Estimates, from a fitted model

Columns: ML-estimated bulk modulus B [gigapascals]; ML-estimated melting temperature T_m [K]; ML-estimated volume per atom [Å³]; ML-estimated Debye temperature θ_D [kelvin]; ML-estimated energy of formation [eV atom⁻¹]
Ti2.9Nb0.1In1.1C1.8: 159 2226 13.88 572 -0.80
Zn3NF3: 115 1346 11.45 425 -1.81
Cd2.7Zn0.3Sb2: 45.8 743 27.9 159 -0.09
TiSiB: 172 2195 11.36 820 -0.73
MnCaN0.914: 87 1668 15.42 435 -0.83
NaOs2Si2: 122 1706 16.21 319 -0.26
CaFe2Sb2: 56 1360 20.8 218 -0.38
ZnB3Au2CN4: 72 1088 13.82 302 -0.38
CaFeSbF: 65 1399 18.57 288 -1.77
ZrSnSe: 103 1716 21.4 335 -1.10
Ge13Si2: 77 1026 22.3 385 -0.03
chalcopyrite CdSnSb2: 47.8 679 33.9 196 -0.05
La2SiPd9: 136 1750 17.14 287 -0.74
MgNi3Ca: 92 1248 15.68 358 -0.19
Ge2IrS: 130 1349 17.47 277 -0.49
CaSn2P2: 49.1 1250 24.1 289 -0.59